Surrogate-model predictions

compound	space group	case	functional	result
C	Fd-3m	Al on C's site next to interstitial Li	ML-HSE06	binding energy (positive if they attract) (Fermi level at mid-gap) 1.92 eV
elemental silicon-I	-	Cu–Si defect pair (Cu_i–Si_i)	ML-predicted HSE06	binding energy (positive if they attract) (Cu_i(+1) + Si_i(0) → Cu_i–Si_i(+1)) 0.86 eV
bixbyite In2O3	Ia-3	Br on O's site next to interstitial F	estimated HSE06	binding energy (positive if they attract) (Br_O(+3) + F_i(0) → Br_O–F_i(+3)) 0.92 eV
hafnium(IV) oxide	No. 29	Cu–Sn defect pair (Cu_Hf–Sn_Hf)	ML-predicted HSE06	binding energy (positive if they attract) (Cu_Hf(+1) + Sn_Hf(0) → Cu_Hf–Sn_Hf(+1)) 0.31 eV
2H-moly disulfide	-	Re–Be defect pair (Re_Mo–Be_i)	estimated HSE06	binding energy (positive if they attract) (Re_Mo(+1) + Be_i(+1) → Re_Mo–Be_i(+2)) -0.26 eV
diamond-cubic Ge	Fd-3m	Zn on Ge's site next to interstitial N	ML-estimated HSE06	binding energy (positive if they attract) (Zn_Ge(-2) + N_i(+1) → Zn_Ge–N_i(-1)) 1.08 eV
h-BN	P63/mmc	Cl on N's site next to La on B's site	estimated HSE06	binding energy (positive if they attract) (Cl_N(+2) + La_B(0) → Cl_N–La_B(+2)) 1.51 eV
indium gallium zinc oxide	No. 10	F–W defect pair (F_O–W_Zn), an ordered alloy	ML-HSE06	binding energy (positive if they attract) (Fermi level at the valence band's top) -1.35 eV
hafnium zirconate	No. 7	Br–Cr defect pair (Br_O–Cr_i), an ordered alloy	ML-HSE06	binding energy (positive if they attract) (Br_O(0) + Cr_i(-1) → Br_O–Cr_i(-1)) 0.75 eV
hexagonal La2O3	P-3m1	Hf on La's site next to In on La's site	ML-estimated HSE06	binding energy (positive if they attract) (between neutral defects) 0.39 eV
zinc blende SiGe	-	B–Pt defect pair (B_Si–Pt_Ge), an ordered alloy	ML-HSE06	binding energy (positive if they attract) (B_Si(-1) + Pt_Ge(-1) → B_Si–Pt_Ge(-2)) -0.27 eV
wurtzite aluminium nitride	-	Y–C defect pair (Y_Al–C_i)	ML-HSE06	binding energy (positive if they attract) (Y_Al(0) + C_i(0) → Y_Al–C_i(0)) 0.54 eV